Rough figures, taken from calculations and perturbed at random

monoclinic HfO2, Sc_Hf-W_Hf complex; approximate HSE06; pair binding energy (Sc_Hf(-1) + W_Hf(+2) → Sc_Hf–W_Hf(+1)) 0.09 eV